Surrogate-model predictions

[ML-estimated HSE06] monoclinic HfO2, Be_Hf-Lu_Hf pair: pair binding energy (Be_Hf(+1) + Lu_Hf(-1) → Be_Hf–Lu_Hf(0)) = 1.1 eV
[surrogate HSE06] monoclinic ZrO2, one Ba atom in place of a host Zr atom with Ti occupying one Zr site as its nearest neighbour: reaction energy gain for Ba_Zr(-2) + Ti_Zr(-1) → Ba_Zr–Ti_Zr(-3) = 0 eV